Estimates, from a fitted model

For each compound: ML-estimated dielectric constant; ML-estimated characteristic Debye temperature [kelvin]; ML-estimated band gap [eV]
V2Nb2Ba5O15 = 16.4 330 3.3
GaTiRbO4 = 8.8 330 4.6
Fm-3m Ba2Mg0.9Zn0.1WO6 = 18.6 410 3.7
Ta3SmCa3O12 = 27.0 440 4.6
Bi4Mn2S2O11 = 20.7 260 2.3
Ba2Cu(BrO)2 = 8.9 220 2.0
Ta3La6Cs6ClO19 = 19.4 270 4.5
SrHfTiO5 = 41.0 460 3.4
Be0.52Mg0.48O = 8.7 1000 8.6
CaCs4WS0.08O5.92 = 11.0 210 3.8
Sr5Ta1.86Nb2.14O15 = 35.8 410 4.1
Ca4Gd8Ba5Se21 = 16.4 220 2.1
NiSb2F12 = 4.56 280 5.0
CeSb2N2O8 = 11.3 300 3.0
InBa4B3O10 = 11.1 330 4.3
Sn2ErO5 = 15.4 440 3.7
LaSbO4 = 15.2 380 4.0
Ta4Ca4BaO15 = 36.0 420 4.3
Hg2FeTbSe5 = 21.2 170 0.9
Sr3GeSe4 = 19.8 240 2.2
Ca3GaHO4 = 11.6 440 4.8
Cd2SiS4 = 9.7 250 3.1
Cc BaCoF2.4Cl1.6 = 9.3 260 3.9
P-421m Ba2Si2PtS7 = 9.3 240 2.5